Output of a DFT surrogate for known or invented materials (not first-principles results):

We ran ML-r2SCAN+U on the (Te_Cl + Cl_Te) defect complex in Co5Te4O11Cl4 (P-1) (charge: 0) and found that its defect formation energy E_form of a closely spaced antisite pair is 2.77 eV.
We ran ML-r2SCAN meta-GGA on Ba3Ru on an amorphous SiO2 substrate (remark: a learned potential made the glass) and found that its work of separation W_sep without relaxation is 2.45 J/m2.
When Al2BeYAtO5 (Cmce) is calculated with ML-r2SCAN meta-GGA, the shear modulus G is 59 GPa.
We ran ML-r2SCAN+rVV10 with HSE06 band edges on a rhombohedral RbLuSe2 (10-14)/InSe (0001) (P-6m2) junction and found that its Ev(RbLuSe2) - Ev(InSe) is 0.78 eV.
When glassy La2O3-Ta2O5-ZrO2 (38.7 mol% Ta2O5 and 11.3 mol% ZrO2, balance La2O3) is calculated with ML-r2SCAN meta-GGA (remark: a learned potential made the glass), the static k value is 21.8.
We ran ML-HSE06 hybrid DFT on SrVFe2O8 (P-1) and found that its estimated band gap Eg is 1.70 eV.
When BeLaGaO4 (P212121) is calculated with ML-r2SCAN meta-GGA, the ε(0) is 15.5.
We ran ML-r2SCAN+rVV10 with HSE06 band edges on P4/nmm PrSF(001) on C2/m As2Te3(100) (remark: 4f levels left out) and found that its Ev(PrSF) - Ev(As2Te3) is -1.73 eV.
When glassy Te45W28Ga18As9 is calculated with ML-HSE06 hybrid DFT (remark: a learned potential made the glass), the estimated Eg (without band tails) is 1.79 eV.
When a (01-12)-oriented AuAg3Se3 surface (R3c) is calculated with ML-r2SCAN meta-GGA, the surface energy per unit area is 0.26 J/m2.
When the (104) surface of Cu5Si3 (P4/mmm) is calculated with ML-r2SCAN meta-GGA, the workfunction is 4.74 eV.
When Fe4Ga2ZnVO11 (P1) is calculated with ML-r2SCAN+U, the formation energy per atom is -1.90 eV/atom.
When the (010) surface of Hg4S3 (Pnma) is calculated with ML-r2SCAN+rVV10, the IP is 5.76 eV.
We ran ML-r2SCAN meta-GGA on Ga2RhCo (P4/mmm) and found that its shear modulus G is 84 GPa.
We ran ML-DFT (PBEsol) on Zn5Nb4Se8S10 (I4/mmm) and found that its estimated band gap Eg is 0.00 eV.
We ran ML-r2SCAN meta-GGA on a (11-20)-oriented Zn3Ga2La surface (P6/mmm) and found that its surface energy per unit area is 0.86 J/m2.
When FeRa2TeO6 (I4/mmm) is calculated with ML-r2SCAN+U, the formation energy per atom is -2.19 eV/atom.
When Tl3InO3 (P21/m) is calculated with ML-r2SCAN+rVV10, the effective mass (holes) is 0.80 m_e.
We ran ML-r2SCAN meta-GGA on SnAuLa3S7 (P63) and found that its high-frequency dielectric constant is 6.98.
When Ag5In3 (P4/mmm) is calculated with ML-r2SCAN meta-GGA, the plasma frequency is 7.63 eV.
We ran ML-HSE06 + SOC on GaAs/In0.375Al0.625As0.375P0.625 on InP(001) (remark: this method failed a lab check) and found that its Ev(GaAs) - Ev(In0.375Al0.625As0.375P0.625) is 0.60 eV.
We ran ML-r2SCAN+U on FeHgZnF6 (P42nm) (for T = 300 K) and found that its lattice contribution to thermal conductivity in the isotopically pure limit is 2.18 W m-1 K-1.
We ran an ML model of a dielectric-dependent hybrid + SOC on the junction between β-Al0.5In0.25Ga1.25O3 and β-(AlxIn1−x)2O3 (x = 0.75), strained to β-Al0.75Ga1.25O3 (001) (remark: this method failed a lab check) and found that its Ec(β-Al1.5In0.5O3) - Ec(β-Al0.5In0.25Ga1.25O3) is 0.59 eV.
When the (210) facet of NaGaCl4 (sodium tetrachlorogallate) (P212121) is calculated with ML-r2SCAN meta-GGA, the IP is 7.98 eV.
We ran ML-r2SCAN with hybrid band edges on an amorphous Ta0.7Ga0.3O2.2 gate dielectric on GaSb (remark: a learned potential made the glass; this method failed a lab check) and found that its Ec(Ta0.7Ga0.3O2.2) - Ec(GaSb) is 1.48 eV.
We ran ML-r2SCAN meta-GGA on a (110)-oriented TiSi2O6 surface (C2/c) (from the bulk band edges) and found that its IP is 7.72 eV.
We ran ML-r2SCAN with HSE06 band edges on Mg replacing La (MgLa) in LaInO3 (lanthanum indate) (Pnma) (remark: further charges may be stable) and found that its transition level ε(−1/0) measured from the VBM is 0.68 eV.
We ran ML-r2SCAN meta-GGA on the (La_Cs + Cs_La) defect complex in ZnLaCsSO6 (P21) (charge: 0) and found that its defect formation energy E_form of a closely spaced antisite pair is 1.47 eV.
When NiCs5O4F2 (P4/mmm) is calculated with ML-r2SCAN+rVV10, the effective mass (holes) is 4.6 m_e.
We ran ML-r2SCAN+rVV10 on the (01-18) surface of Sc3Al7HgAs4Se10 (R3m) (from the bulk band edges) and found that its IP is 5.51 eV.
We ran ML-r2SCAN+rVV10 with HSE06 band edges on P2/c InTaO4(110) on P63/mmc WSe2(0001) and found that its Ev(InTaO4) - Ev(WSe2) is -2.78 eV.
When KAcS2O8 (P-1) is calculated with ML-r2SCAN meta-GGA, the conduction-band effective mass is 0.52 m_e.